Estimates, from a fitted model

Columns: ML-estimated enthalpy of formation [eV per atom]; ML-estimated Debye temperature [K]; ML-estimated room-temperature thermal conductivity [W/(cm K)]; ML-estimated shear modulus [gigapascals]; ML-estimated highest zone-center phonon frequency [cm⁻¹]
Lu6Si2P7 = -1.27 340 0.087 57 430
Cr5Rh3 = -0.06 430 0.157 91 280
rubidium aluminum bromide RbAlBr4 = -1.69 120 0.00495 4.83 390
Ge2MoO7Si = -2.17 420 0.0442 39.7 1000
La2Si3O9 = -3.47 440 0.0249 41.4 1100
Ni4S(TeS3)3 = -0.28 270 0.0479 27.0 410
Ba2NbGaCo2 = -0.13 180 0.0304 16.4 300
Ce2SeO2 = -3.43 310 0.0355 47.3 360
GeF3 = -2.40 250 0.0212 14.5 650
cesium gold bromide CsAuBr4 = -0.88 97 0.00391 4.68 260
indium iridium sulfide In4IrS8 = -0.66 260 0.0212 27.5 370
PO = -1.60 300 0.077 11.4 1000
HN3 = 0.43 270 0.0322 6.0 3600
Li17Pb4 = -0.39 260 0.122 16.2 380
zirconium sulfide Zr3S4 = -1.81 370 0.113 51 340
intermetallic NbAlPd = -0.57 350 0.150 75 350
rubidium calcium gallium telluride Rb8CaGa4Te11 = -1.01 140 0.0052 8.3 230
AlOF = -3.73 830 0.250 108 790
YbOs2 = -0.23 230 0.103 68 250
Cl0.364Ir0.546Se2 = -0.41 210 0.0255 26.7 300
K2H2SeO5 = -1.42 270 0.0112 10.8 2000
Ga0.8Sc0.2HO2 (space group No. 62) = -2.00 600 0.0335 66 2200
potassium sodium erbium bromide K2NaErBr6 = -2.09 160 0.0069 8.5 210
iron fluoride FeF4 = -2.03 290 0.0275 16.6 680
KAlGeO4 = -2.62 410 0.0306 29.2 930
intermetallic PdPt2Ag = -0.03 260 0.77 62 210
silver aluminum fluoride Ag5Al3F14 = -2.63 290 0.0140 21.6 640
Zn0.59Fe0.41S (space group P63mc) = -0.81 310 0.0388 28.0 360
VO3 = -2.12 420 0.0429 31.3 1000
intermetallic Cd2Fe = 0.12 230 0.215 29.3 200
yttrium calcium hydride YCa2H7 = -0.63 540 0.0437 41.0 1400
copper silver cobalt sulfide Cu0.8924Ag0.0276Co2.07S4 (space group No. 227) = -0.50 360 0.053 41.2 400